Estimates, from a fitted model

For each compound: ML-estimated highest zone-center phonon frequency [wavenumbers]; ML-estimated volume modulus [GPa]; ML-estimated thermal conductivity κ [W/(m K)]; ML-estimated volume per atom [Å³/atom]; ML-estimated characteristic Debye temperature [K]
Pnma CaMg0.9Fe0.1SiO4 = 960, 113, 3.07, 12.30, 623
H2PbSeO5 = 2100, 42.0, 1.09, 12.59, 250
LaV5Zn4O18 = 950, 78, 1.96, 13.23, 385
ErICl = 260, 21.6, 1.29, 30.9, 148
ZrSiS4 = 580, 44.7, 2.85, 21.9, 319
Gd2GaSi2 = 360, 82, 12.6, 20.7, 316
La3Al6B8PO28 = 1400, 155, 5.2, 10.05, 636
R3 Si3H2SnO9 = 2100, 66, 3.83, 11.67, 519
TbB3H12 = 2700, 20.8, 3.82, 10.73, 336
Dy2Ru8S11O8 = 650, 134, 5.0, 14.76, 365
NiAl2S4 = 520, 52, 4.49, 18.37, 346
Fd-3m Ag2TeO4 = 730, 84, 1.66, 14.08, 212
Ba4SnWCl2O8 = 850, 59, 1.21, 19.14, 266
LiP(SiO3)2 = 1200, 59, 3.36, 11.96, 520
CoSbSe4 = 280, 44.2, 1.93, 22.1, 228
CsSrFe3Cl12 = 390, 17.7, 1.05, 26.9, 188